{"formula": "ZnFeSn(PO4)3", "sg": "R3c, #161", "xc": "ML-r²SCAN+U", "predicted bandgap energy [eV]": 3.0}
{"formula": "Ca3NiP4", "sg": "Immm, #71", "case": "Ca–Ni antisite pair, charge: 0", "xc": "ML-r2SCAN meta-GGA", "close anti-site pair energy [eV]": 3.4}
{"formula": "Ca19Si17.5Ge3.2O60.3 glass", "xc": "ML-r²SCAN+rVV10", "remark": "a learned potential made the glass", "Young's modulus (Y) [GPa]": 71}
{"formula": "Cu2Ge3S8", "sg": "C2/m", "xc": "ML-r²SCAN+U", "predicted bandgap energy [eV]": 0.0}
{"formula": "HfCr2Pt9", "sg": "P4/mmm, #123", "xc": "ML-r2SCAN meta-GGA", "bulk modulus [GPa]": 241}
{"formula": "monolayer PtS2 on Mo(111)", "xc": "ML-r²SCAN+rVV10", "ideal work of separation (unrelaxed) [J/m^2]": 4.4}
{"formula": "Na2MgTl2S3", "sg": "F-43m, #216", "xc": "ML-r2SCAN meta-GGA", "average linear thermal expansion coefficient at room temperature [×10⁻⁶ K⁻¹]": 24}
{"formula": "MnGeBO5", "sg": "Pnnm, #58", "xc": "ML-HSE06 hybrid DFT", "predicted bandgap energy [eV]": 3.5}
{"formula": "In18.2Hf13.5Zn7O61.3 glass", "xc": "ML-r²SCAN+rVV10", "remark": "a learned potential made the glass", "Young's modulus (Y) [GPa]": 116}
{"formula": "Bi6ZnTc2O12", "sg": "C2/m, #12", "xc": "ML-r2SCAN meta-GGA", "effective mass of holes [m₀]": 2.5}
{"formula": "AuNi on amorphous ZrO2", "xc": "ML-r2SCAN meta-GGA", "remark": "a learned potential made the glass", "work of separation W_sep without relaxation [J/m^2]": 1.1}
{"formula": "junction between PbHfxSn1−xO3 (x = 0.75) and AgNbO3 grown on KTaO3(001)", "xc": "an ML model of a dielectric-dependent hybrid+SOC", "remark": "this method failed a lab check", "band offset VBM(PbHf0.75Sn0.25O3) − VBM(AgNbO3) [eV]": -0.1}
{"formula": "diamond(111) with a ZrRh3 overlayer", "xc": "ML-r²SCAN with HSE06 band edges", "remark": "this method failed a lab check", "n-type Schottky barrier [eV]": 4.2}
{"formula": "Li2Ca2USe2S4", "sg": "P2_12_12_1, #19", "case": "neutral vacant Li site (Va_Li), Li-rich", "xc": "ML-r2SCAN meta-GGA", "energy of formation [eV]": 3.2}
{"formula": "I41md TaP(001) on I-42d MgSiAs2(110)", "xc": "ML-r²SCAN+rVV10 with HSE06 band edges", "remark": "this method failed a lab check", "n-type Schottky barrier [eV]": 0.8}
{"formula": "amorphous Si73La22Ta5 oxide", "xc": "ML-r2SCAN meta-GGA", "remark": "a learned potential made the glass", "predicted E_g (with band tails) [eV]": 4.4}
{"formula": "Ba4SiN4", "sg": "P2_1/c, #14", "case": "Li atom occupying a Ba lattice site (Li_Ba)", "xc": "ML-DD-RSH-CAM", "remark": "further charges may be stable", "trap level E_t − E_v (0/−1) [eV]": 0.7}
{"formula": "CdAl2SnSb4", "sg": "I-42m, #121", "case": "Cd diffusion via vacancies, ion charge: 2, path: the easiest", "xc": "ML-HSE06 on a learned potential's paths", "migration barrier [eV]": 1.4}
{"formula": "interface between Pt3Sn(111) and La2SiO5(−101) (X1 oxyorthosilicate structure)", "xc": "ML-r²SCAN+rVV10", "remark": "this method failed a lab check", "interfacial cleavage energy [J/m^2]": 1.0}
{"formula": "non-crystalline zirconium-cobalt-hafnium-boron (51 at.% Zr, 19 at.% Co, 9 at.% Hf and 21 at.% B)", "xc": "ML-r2SCAN meta-GGA", "remark": "a learned potential made the glass", "gravimetric density [g/cm^3]": 7.5}
{"formula": "Pd2Sr6Li3", "sg": "R-3m, #166", "case": "(0001) face", "xc": "ML-r2SCAN meta-GGA", "workfunction [eV]": 2.7}
{"formula": "In2GeTe4", "sg": "P1", "xc": "ML-HSEsol", "static dielectric constant": 16}
{"formula": "SrInMoF6", "sg": "P-31c, #163", "xc": "ML-r²SCAN+U", "heat of formation [eV/atom]": -3.0}
{"formula": "NiZrB glass (atomic ratio Ni:Zr:B = 81:5:14)", "xc": "ML-r2SCAN meta-GGA", "remark": "a learned potential made the glass; the modulus is about 15% above a fully relaxed glass's", "Young's modulus (Y) [GPa]": 128}